* rhombohedral ScYCa4N4 (space group R3m, No. 160): ML-r²SCAN free-carrier plasma frequency 2.15 eV
* tetragonal PbMg4Si (space group P4/mmm, No. 123): ML-r²SCAN free-carrier plasma frequency 1.99 eV
* tetragonal Ni2GaInZn2Sr2 (space group I4mm, No. 107): ML-r²SCAN free-carrier plasma frequency 4.50 eV
* rhombohedral PbMn4As2 (space group R-3m, No. 166): ML-r²SCAN free-carrier plasma frequency 2.50 eV